Surrogate-model predictions

Crystal	Method	Remark	Work of separation [J/m²]
cubic LaCd(110) covered by hexagonal Nb3S4(10-10)	estimated r2SCAN+rVV10	-	1.84
fcc Rh(100) covered by tetragonal Nb4N5(001)	estimated r2SCAN+rVV10	-	3.44
orthorhombic PdSe2(001) covered by fcc Pt(100)	estimated r2SCAN+rVV10	this method failed a lab check: work of separation	1.83
tetragonal TiGa3(112) covered by tetragonal Ti5Te4(110)	estimated r2SCAN+rVV10	-	1.28
monoclinic Te2O5(001) covered by cementite-type Cr3C(010)	estimated r2SCAN+rVV10	this method failed a lab check: work of separation	4.05
Im-3m Na(110) on F-43m Li2AgSb(110)	estimated r2SCAN+rVV10	this method failed a lab check: work of separation	0.73
Al-terminated LiAlO2(101) covered by Ca(111)	estimated r2SCAN+rVV10	this method failed a lab check: a work of adhesion's change between two substrates	2.21
cubic ZnAl2O4(100) covered by tetragonal Zr3Te(100)	estimated r2SCAN+rVV10	this method failed a lab check: work of separation	3.16
cubic CoSi(100) covered by hexagonal Zr(10-10)	estimated r2SCAN+rVV10	-	4.11
rhombohedral Pd20Te7(11-20) covered by orthorhombic TiGe2(111)	estimated r2SCAN+rVV10	-	2.45
W2C(101) covered by Ir(111)	estimated r2SCAN+rVV10	this method has passed no lab check, and failed one on pairs that react	4.71
trigonal GeO2(01-11) covered by tetragonal MgF2(101)	estimated r2SCAN+rVV10	-	0.96
hexagonal V2AlC(10-10) covered by hexagonal Hf(0001)	estimated r2SCAN+rVV10	-	3.09
rock-salt KF(100) covered by orthorhombic ThS2(100)	estimated r2SCAN+rVV10	-	0.23
tetragonal Cu2CdSiTe4(110) covered by wurtzite-derived Mg2PN3(100)	estimated r2SCAN+rVV10	-	0.66
cubic FeCo(110) covered by cubic RuAl(111)	estimated r2SCAN+rVV10	-	4.15